Estimates, from a fitted model

compound | ML-estimated formation energy [eV/atom]
hexagonal ZnAgClO [P63mc] | -1.1
Co4InTb | -0.23
MnFeO3 [R-3] | -1.9
CaPd3I6Cl14 | -0.69
HfMn3Sb5 | -0.34
CrIn | 0.06
RbSe2 | -0.74
Pd6Ge5 | -0.48
Ag7AsO6 | -0.53
Ni3Mn4 | -0.16
SbH4ClO4 | -1.1
tetragonal BaV2F12 [P-4m2] | -3.1
AsO | -1.0
PrNb | 0.03
GaF4 | -2.5
OSe | -0.55
Hf0.25Zr0.75C1.2 | -1.0
Cs2S0.95Se0.05 | -1.3
Cr7N3 | -0.42
Sb3NTeO9 | -1.3
ScSbTe | -1.0
SBr2 | -0.16
Dy3Ge3O6S4F | -2.4
SrWO3 | -2.6